Q: What does ML-r2SCAN+rVV10 give for Ca₂BeAsP in C2/m (temperature: 300)?
A: The isotropic average of the lattice thermal conductivity tensor at 300 K without isotopic disorder (phonon Boltzmann equation, r2SCAN meta-GGA) is 5.1 W/(m·K).

Q: What does ML-r2SCAN meta-GGA give for RbPr(SO4)2 in Pnna (at 300 K)?
A: The isotopically pure κ_ph is 1.17 W/(m·K).

Task: estimate the ML-r2SCAN meta-GGA result for Cs₄BaSi₃ in P4̄3n (temperature: 300).
Answer: isotropic average of the lattice thermal conductivity tensor at 300 K without isotopic disorder (phonon Boltzmann equation, r2SCAN meta-GGA) 0.34 W/(m·K)

Task: estimate the ML-r2SCAN meta-GGA result for CaTiTl₂VO₆ in R3̄c.
Answer: isotropic average of the lattice thermal conductivity tensor at 300 K without isotopic disorder (phonon Boltzmann equation, r2SCAN meta-GGA) 2.03 W/(m·K)

Q: What does ML-r2SCAN meta-GGA give for CaSi₂S₅ in Cmce?
A: The isotropic average of the lattice thermal conductivity tensor at 300 K without isotopic disorder (phonon Boltzmann equation, r2SCAN meta-GGA) is 1.12 W/(m·K).

Task: estimate the ML-r2SCAN+rVV10 result for LaRhS₃ in Cmcm.
Answer: isotropic average of the lattice thermal conductivity tensor at 300 K without isotopic disorder (phonon Boltzmann equation, r2SCAN meta-GGA) 7.9 W/(m·K)

Q: What does ML-r2SCAN meta-GGA give for BaYScSe₄ in P2₁/m (at 300 K)?
A: The isotopically pure κ_ph is 1.32 W/(m·K).

Q: What does ML-r2SCAN+rVV10 give for GaGeAsS in R3m (temperature: 300)?
A: The isotropic average of the lattice thermal conductivity tensor at 300 K without isotopic disorder (phonon Boltzmann equation, r2SCAN meta-GGA) is 23.3 W/(m·K).

Task: estimate the ML-r2SCAN meta-GGA result for CeRu4P12 in Im-3 (at 300 K).
Answer: isotopically pure κ_ph 16.3 W/(m·K)

Q: What does ML-r2SCAN+rVV10 give for RbAgTe in P1̄ (at 300 K)?
A: The isotopically pure κ_ph is 0.46 W/(m·K).

Task: estimate the ML-r2SCAN meta-GGA result for monoclinic double perovskite strontium gadolinium tantalate.
Answer: isotropic average of the lattice thermal conductivity tensor at 300 K without isotopic disorder (phonon Boltzmann equation, r2SCAN meta-GGA) 2.74 W/(m·K)

Q: What does ML-r2SCAN+rVV10 give for Zn₈Se₇S in F4̄3m (at 300 K)?
A: The isotopically pure κ_ph is 16.1 W/(m·K).